Machine-learning estimates, not calculations

- monoclinic HfO2, interstitial N atom and As at a site normally held by Hf on neighbouring sites: estimated HSE06 (remark: shallow levels aren't counted) transition level above valence band (+2/0) 2.24 eV